Machine-learning estimates, not calculations

At the ML-predicted r²SCAN+rVV10 level, tetragonal TiAlN₂(001) [rock salt (100)] with an anti-ThCr2Si2-type Gd₂BiO₂(103) overlayer shows a separation work of 1.46 J/m2.
At the ML-predicted r²SCAN+rVV10 level, hexagonal Y₅Ge₃(101̄0) with a tetragonal CoPt(001) overlayer shows a separation work of 3.88 J/m2.
According to ML-predicted r²SCAN+rVV10, NaCl-type ThP(100) with a tetragonal FePt(001) overlayer has a separation work of 3.3 J/m2.
At the ML-predicted r²SCAN+rVV10 level, cubic Cs₂PtCl₆(110) with an orthorhombic NiFe₂O₄(100) [spinel (110)] overlayer shows a separation work of 0.38 J/m2.
At the ML-predicted r²SCAN+rVV10 level, cubic Fe(110) with a fcc Cu(100) overlayer shows a separation work of 3.57 J/m2.
At the ML-predicted r²SCAN+rVV10 level, SiO₂(101) [P4₁2₁2] with an orthorhombic PdSi(101) overlayer (remark: this method failed a lab check: work of separation) shows a separation work of 2.02 J/m2.
According to ML-predicted r²SCAN+rVV10, tetragonal HfH₂(101) with a tetragonal Y₂BiO₂(001) overlayer has a separation work of 1.71 J/m2.
At the ML-predicted r²SCAN+rVV10 level, orthorhombic CoB(210) with a tetragonal CoPt(100) overlayer shows a separation work of 4.19 J/m2.
At the ML-predicted r²SCAN+rVV10 level, rhombohedral RbSmO₂(101̄1) with a tetragonal Bi₂O₂Se(112) overlayer shows a separation work of 0.88 J/m2.
At the ML-predicted r²SCAN+rVV10 level, tetragonal Ba₂TiSi₂O₈(100) with a trigonal Ti₆O(0001) overlayer (remark: this method failed a lab check: work of separation) shows a separation work of 1.91 J/m2.
According to ML-predicted r²SCAN+rVV10, hexagonal PdTe(0001) with a hexagonal Ta₃AlC₂(0001) overlayer has a separation work of 3.45 J/m2.
At the ML-predicted r²SCAN+rVV10 level, Pb(111)/V-terminated aluminium diboride-type VB₂(0001) (remark: this method has passed no lab check, and failed one on pairs that react) shows an ideal work of separation (W_sep) of 2.81 J/m2.